Please note that all values here are machine-learned estimates of the indicated method's results, not actual calculations or measurements. Some random noise has been added.

For Cl at an interstitial site as a nearest neighbour of the Sc-on-Si substitution in Si (Fd-3m), the binding energy (cost of moving the two defects far apart, all species neutral) expected from surrogate HSE06 is 2.3 eV.
This section concerns W(110) on YAlO3(010) (orthorhombic perovskite structure) with 8.2e14 F atoms per square centimetre between them (remark: this method failed a lab check: a work of adhesion's change between two substrates), whose interfacial work of separation in surrogate r2SCAN+rVV10 is about 3.3 J/m².
For reference, the surrogate r2SCAN relaxed film-substrate work of separation for TiN(001)/V2C(110) (ζ-Fe2N structure) with C at 0.50 monolayer coverage between film and substrate (remark: not checked against measurements) is about 0.7 J/m².
The short answer is that the surrogate HSE06 total binding energy for a single As3PV defect in germanium (remark: all defects neutral) is 6.54 eV.
Surrogate r2SCAN+rVV10 puts the interfacial work of separation (both surfaces relaxed, impurity retained by the one that binds it more strongly) for Sb(0001)/Ta-ended ε-Fe2N-type Ta2N(10-11) with 8.5 F atoms per square nanometre between film and substrate (remark: this method has passed no lab check, and failed one on pairs that react) at about 0.7 J/m2.
When a single Zn interstitial in the first coordination shell of Sb occupying one C site in C (Fd-3m) is treated with surrogate HSE06, the binding energy (cost of moving the two defects far apart, all species neutral) is 0.7 eV.
System: SiGe, ordered as zinc blende (the real alloy is random) with Ru substituting for Si sitting right next to one Ca atom in place of a host Si atom; functional: surrogate HSE06; complex binding energy (sum of the two neutral formation energies minus that of the neutral pair): 0.8 eV.
Question: For S substituting for Ge at an interface site in the ZrSi2/Ge(111) stack (remark: an idealized interface), what is the dopant segregation energy in surrogate r2SCAN? Answer: about -3.7 eV.
